Machine-learning estimates, not calculations

| Crystal | Space group | Case | Method | E_bind (energy released on pairing) for neutral pair from neutral constituents [eV] |
|---|---|---|---|---|
| HfO2 | No. 29 | O-site P next to Hf-site Al | ML-HSE06 | 3.03 |